Properties predicted by machine learning

compound	symmetry	system	method	remark	result
Mg0.375Cd0.125Zn0.5O/GaN on ZnO(0001)	-	-	ML-HSE06+SOC	this method failed a lab check	barrier height for holes going from Mg0.375Cd0.125Zn0.5O to GaN -0.27 eV
Zr4InRhO	P1	-	ML-DFT (r2SCAN)	-	compression modulus 132 GPa
(010)-oriented Y3LuZn4O10 surface	Pba2, #32	from the bulk band edges	ML-DFT (r2SCAN)	-	ionization energy 6.00 eV
GdFe3B2	P6/mmm, #191	one gadolinium and one iron atom with their lattice sites swapped, charge: 0	ML-DFT (r2SCAN)	-	antisite pair formation energy (nearby sites) 3.94 eV
amorphous Si0.81La0.19O1.51N0.27	-	-	ML-DFT (r2SCAN)	a learned potential made the glass	ε_s 8.1
Mn10Fe3AgAsS15	C2/c, #15	-	ML-DFT (r2SCAN)	-	electron effective mass m* 2.9 m0
(102)-oriented ZnBeSe2 surface	I-42d, #122	-	ML-r2SCAN+rVV10	-	ionization energy 6.14 eV
Li3LaN2	Pmc21, #26	-	ML-DFT (r2SCAN)	-	compression modulus 75 GPa